Estimated by a model fitted to DFT

Within surrogate HSE06, Ni migration by the interstitial mechanism in GaP in F-43m (zinc-blende, charge +1) is found to have a migration barrier of 0.41 eV.